Surrogate-model predictions for known or invented materials (not simulated directly):

ML-DFT-r2SCAN predicts that Mn64Hf23Sr13 metallic glass (remark: a learned potential made the glass) has a formation energy of 0.19 eV per atom. ML-r²SCAN, with HSE06's ε∞ gives AgMgPO4 [P-1] a static relative permittivity of 8.0. ML-r²SCAN+rVV10 with HSE06 band edges predicts that Pm-3n V3Sn(111) on P4/nmm NaMgAs(001), fit 2 (remark: this method failed a lab check) has a Schottky barrier height for electrons of 0.20 eV. ML-DFT-HSE06 gives Zn at the Cu position (Zn_{Cu}) in Cu3Sb4Y3 [I-43d, cubic] (remark: further charges may be stable) a (+1/0) CTL above the VBM of 0.59 eV. ML-HSE06+D3 gives GaKO8W2 [Cc, monoclinic] a predicted energy band gap of 5.55 eV. ML-r²SCAN with HSE06's shift gives amorphous 52.7Y2O3·21.8Bi2O3·18.2TiO2·7.3La2O3 (remark: a learned potential made the glass; this method failed a lab check) a predicted Tauc gap of 3.71 eV. ML-DFT-HSE06 gives Sb at the Ge position (Sb_{Ge}) in GePdS3 [C2/m, monoclinic] (remark: further charges may be stable) a (+1/0) CTL above the VBM of 1.46 eV. ML-DFT-r2SCAN predicts that a neutral Zn-site vacancy (V_{Zn}) in La2RhZn [R3m, rhombohedral] (Zn-rich limit) has a formation enthalpy of 0.96 eV. ML-DFT-r2SCAN gives GaIn8Nb3Sn [Cm, monoclinic] a plasma energy ħω_p of 2.80 eV. ML-r²SCAN+rVV10 with HSE06 band edges predicts that Pa-3 SrN2O6(110) on I-42d CuInSe2(110) has a valence band offset ΔE_v (positive if lower in CuInSe2) of -4.26 eV. ML-r²SCAN with HSE06's shift gives a-Zn34Zr6Te5Se55 (remark: a learned potential made the glass; this method failed a lab check) a predicted Tauc gap of 1.73 eV. ML-DFT-r2SCAN gives Ba8CaMg4Na [I4/mmm, tetragonal] a bulk modulus B_0 of 12.0 GPa. ML-DFT-r2SCAN gives Ir4MgSc3 [R-3m, rhombohedral] a bulk modulus B_0 of 176 GPa. ML-DFT-r2SCAN gives the (20-1) surface of Zr6Sb2C [C2/m] an E_surf of 1.57 J/m^2. ML-DFT-r2SCAN predicts that the α-FeSi2/AlGaAs2(110) interface has an interfacial energy γ of 1.81 J/m^2. ML-DFT-r2SCAN gives BaSrGa4 [P-6m2] an E_form of -0.55 eV per atom.